rhombohedral MgCN2(01-12) on wurtzite-derived Zn2PN3(100) by ML-r2SCAN+rVV10 (remark: this method failed a lab check) -> work of separation per unit area 0.82 J/m²
rhombohedral LaAlO3(10-14) on cubic C(100) by ML-r2SCAN+rVV10 (remark: this method failed a lab check) -> work of separation per unit area 2.68 J/m²
FeB-type ZrGe(001) on orthorhombic Ni2Si(101) by ML-r2SCAN+rVV10 (remark: this method failed a lab check) -> work of separation per unit area 3.08 J/m²
orthorhombic CaZrO3(100) on β-Li3Sb(110) by ML-r2SCAN+rVV10 (remark: this method failed a lab check) -> work of separation per unit area 1.47 J/m²
tetragonal CoPt(100) on Ag3Ge(100) [Pmmn] by ML-r2SCAN+rVV10 (remark: this method failed a lab check) -> work of separation per unit area 3.13 J/m²
CrSi2-type TaGe2(0001) on rhombohedral Ba3As2O8(0001), lattice match 2 by ML-r2SCAN+rVV10 (remark: this method failed a lab check) -> work of separation per unit area 0.62 J/m²
bct In(110) on H-phase Ti2AlN(0001), lattice match 2 by ML-r2SCAN+rVV10 (remark: this method failed a lab check) -> work of separation per unit area 3.07 J/m²
t-HfO2(101) on cubic BaZrO3(100), lattice match 3 by ML-r2SCAN+rVV10 (remark: this method failed a lab check) -> work of separation per unit area 1.63 J/m²